LaIr2Zn5 (Immm); ML-DFT-r2SCAN; volume-normalised absorption cross-section of a small spherical particle in water over 400–700 nm: 18.0 μm²/μm³
BaCu3Ge2 (P63/mmc); ML-DFT-r2SCAN; volume-normalised absorption cross-section of a small spherical particle in water over 400–700 nm: 23.0 μm²/μm³
V₃Fe₅Zn₂ (I4/mmm); ML-DFT-r2SCAN; volume-normalised absorption cross-section of a small spherical particle in water over 400–700 nm: 10.3 μm²/μm³
Hf₂Zr₃N₂Te₄ (R3̄m); ML-r2SCAN+rVV10; volume-normalised absorption cross-section of a small spherical particle in water over 400–700 nm: 14.8 μm²/μm³
Sr4Pd5ZnAs6 (Immm); ML-DFT-r2SCAN; volume-normalised absorption cross-section of a small spherical particle in water over 400–700 nm: 19.0 μm²/μm³
Nd5Pt2Bi (R3m); ML-DFT-r2SCAN; volume-normalised absorption cross-section of a small spherical particle in water over 400–700 nm: 18.8 μm²/μm³
Sm₃Zr₂ScNi₄ (Cm); ML-DFT-r2SCAN; volume-normalised absorption cross-section of a small spherical particle in water over 400–700 nm: 15.1 μm²/μm³
PuOs₂B₂ (I4/mmm); ML-DFT-r2SCAN; volume-normalised absorption cross-section of a small spherical particle in water over 400–700 nm: 12.7 μm²/μm³
LaCu₂B₂ (Fddd); ML-DFT-r2SCAN; volume-normalised absorption cross-section of a small spherical particle in water over 400–700 nm: 17.9 μm²/μm³
Ca2SrRh9 (R-3m); ML-DFT-r2SCAN; volume-normalised absorption cross-section of a small spherical particle in water over 400–700 nm: 14.6 μm²/μm³
Ba3Ag4Si4 (Immm); ML-DFT-r2SCAN; volume-normalised absorption cross-section of a small spherical particle in water over 400–700 nm: 22.4 μm²/μm³
Ca₆Al₅Ge₃N₉ (C2/m); ML-DFT-r2SCAN; volume-normalised absorption cross-section of a small spherical particle in water over 400–700 nm: 8.56 μm²/μm³